README: all listed values are machine-learned estimates of what the stated method would give and should not be cited as calculations or measurements. Some random noise has been added.

The ML-predicted HSE06 data give the neutral-pair binding energy (positive when the pair is more stable than its separate neutral parts) for SiGe, ordered as zinc blende (the real alloy is random) with Ru substituting for Ge sitting right next to one Cr atom in an interstitial position as 1.35 eV.
ML-predicted r2SCAN puts the segregation energy (best interface site versus semiconductor bulk, negative values favour pile-up) for SrSi on Si(110) with a substitutional Ga atom at the interface (remark: an idealized interface) at -1.10 eV.
With the ML-predicted r2SCAN functional, the dopant segregation energy for interstitial Li at the interface that Si(111) forms with TiC (rock salt) (remark: an idealized interface) works out to -0.7 eV.
Applied to Co at an interstitial site trapped by the vacancy-centred Sn3V cluster in silicon, ML-predicted HSE06 gives the interstitial binding energy (relative to the existing neutral cluster and a distant neutral interstitial, positive if bound) as about 1.5 eV.
ML-predicted HSE06 predicts the neutral complex binding energy for silicon containing Ba on a host lattice site and the Cu_Si substitutional defect as nearest neighbours to be 2.1 eV.
